Surrogate-model predictions

crystal & method & remark & separation work [J/m^2] \\
\hline
Pmc21 ScAlN2(010) [wurtzite (10-10)] on Cmcm Ta3N5(001) & estimated r2SCAN+rVV10 & - & 3.06 \\
Pm-3m RuAl(100) on P4/nmm LaCuOSe(100) & estimated r2SCAN+rVV10 & this method failed a lab check: work of separation & 2.4 \\
I4/mcm CuAl2(211) on Pm-3m RuAl(100) & estimated r2SCAN+rVV10 & - & 5.59 \\
Cmcm SrSn(010)/Immm K₂PtS₂(001) & estimated r2SCAN+rVV10 & this method failed a lab check: work of separation & 0.41 \\
P-3m1 Ta₂C(10-10)/P6₃/mcm Zr₅Si₃(10-11) & estimated r2SCAN+rVV10 & - & 4.46 \\
R-3m As(0001) on Fm-3m SrCl2(110) & estimated r2SCAN+rVV10 & this method failed a lab check: work of separation & 0.25 \\
Fm-3m Al(110)/P4/nmm LaCuOSe(102) & estimated r2SCAN+rVV10 & this method failed a lab check: work of separation & 1.2 \\
R-3m Ti₈C₅(01-12)/Pm-3m RuAl(100) & estimated r2SCAN+rVV10 & - & 6.52 \\
Fm-3m TaN(100)/P4/nmm CaHI(001) & estimated r2SCAN+rVV10 & this method failed a lab check: work of separation & 0.43 \\
Fm-3m NdTe(100)/Fd-3m LaRu₂(111) & estimated r2SCAN+rVV10 & - & 1.86 \\
P-3m1 Sc2C(0001) on R-3 MgPSe3(0001) & estimated r2SCAN+rVV10 & this method failed a lab check: work of separation & 2.73 \\
P4₂/mnm SnO₂(110)/I4/mmm Ca₄Bi₂O(001) & estimated r2SCAN+rVV10 & - & 1.27 \\